Approximate values from a learned model for real and hypothetical materials.

[ML-r²SCAN] (110)-oriented monoclinic AuCo3FeDy surface (P2/m): r2SCAN-calculated fluorine adsorption energy ΔE_F = -2.2 eV
[an ML model of the study of adsorption in HSE06 (starting from r²SCAN's structures)] (100)-oriented triclinic C34H32N2S2 surface (P-1): HSE06-calculated sulfur adsorption energy ΔE_S = 0.5 eV
[ML-RPBE] (001)-oriented monoclinic Ga2SrO4 surface (P2_1): E_ad of O using RPBE = 2.2 eV
[an ML model of the study of adsorption in HSE06+D4 (starting from r²SCAN's structures)] Ga6MoO12 (R-3), (0001) surface: ΔE_ads(CO) at the HSE06-D4 level = -0.4 eV
[ML-RPBE] (10-12)-oriented trigonal Zr2AlN3 surface (P-3m1): E_ad of H using RPBE = -0.4 eV
[an ML model of the study of adsorption in HSE06 (starting from r²SCAN+rVV10's structures)] (0001)-oriented trigonal Zn4BeTa2SO13 surface (P-3c1): HSE06-calculated oxygen adsorption energy ΔE_O = 3.9 eV
[ML-RPBE] Ca2TaO3 (P4/mmm), (100) surface: E_ad of N using RPBE = -1.4 eV
[ML-RPBE] (212)-oriented tetragonal Cu14Ni15TiH16 surface (P4): ΔE_CO* (RPBE) = -1.4 eV